Crystal; Space group; System; Method; Remark; Result
Ta2O5; C2/m; O migration by the vacancy mechanism, charge: -2, path: the easiest; ML-HSE06 on a learned potential's paths; -; migration barrier 1.0 eV
MgZn3O4; Pmn21; Al on Mg's site, in the growth that favours it most; ML-r²SCAN with HSE06 band edges; further charges may be stable; formation energy with Fermi level in mid gap -1.1 eV